Output of a DFT surrogate for possibly hypothetical materials (not calculations).

formula	space group	method	enthalpy of formation [eV per atom]
CuNO₆Ru₂	Cmmm	ML-r2SCAN+U	-0.8
Bi₃MnNi₄O₁₂	Im3̄m	ML-r²SCAN	-1.3